formula, space group, system, theory, remark, result
orthorhombic CaIr2Si2, Cmcm, -, ML-DFT (r2SCAN), -, heat capacity per unit mass at constant volume and 298 K 0.230 J/(g K)
C8H8Cl2O6, P21/c, neutral O vacancy, ML-r²SCAN+U, -, total magnetic moment change ΔM upon vacancy formation 0.003 μB
SiS, R3m, at 300 K, ML-r²SCAN+rVV10, -, C_V 1.70 MJ/(m³ K)
monoclinic MnP2S6, C2/m, at 300 K, ML-r²SCAN+rVV10, -, c-axis lattice thermal conductivity 2.63 W/m-K
orthorhombic ScGa3Mn2, Cmmm, -, ML-DFT (r2SCAN), -, interband imaginary permittivity ε″ at 1 eV 36.0
SnRh2Cu, R3m, -, ML-DFT (r2SCAN), -, hydrostatic bulk modulus 188 GPa
tetragonal LaPt3Ga, I4mm, -, ML-DFT (r2SCAN), -, width of the hyperbolic frequency range 0.000 eV
rhombohedral Mg4IrPt2, R-3m, -, ML-DFT (r2SCAN), -, longitudinal sound velocity 4.25 km/s
film of Au(111) on ScPO4(100) (zircon structure), -, -, ML-r²SCAN+rVV10, this method failed a lab check, Young–Dupré contact angle 127 °
Ca2LaCu3, Cmmm, -, ML-DFT (r2SCAN), -, real part of the dielectric function at 633 nm -3.0
Mg9Ga9Ru3Pt4Rh2, P-42m, -, ML-DFT (r2SCAN), -, interband imaginary permittivity ε″ at 5 eV 7.34
monoclinic ZnTeSe4, P2/m, -, ML-r²SCAN+rVV10, -, net magnetization 0.000 μB/atom
tetragonal Pd14CuAl, P4/mmm, -, ML-DFT (r2SCAN), -, interband imaginary permittivity ε″ at 5 eV 5.13
monoclinic Mg2Mn3Ga4O6, P2, -, ML-DFT (r2SCAN), -, V/N 12.7 A^3/atom
"Ge4As2Te7(0001)/hexagonal CdS(0001)B interface, lattice match 2", -, -, ML-r²SCAN+rVV10, -, interfacial dipole -0.58 eV
cubic TiNbPt4, F-43m, -, ML-DFT (r2SCAN), -, density of states at the Fermi level 0.72 per eV per atom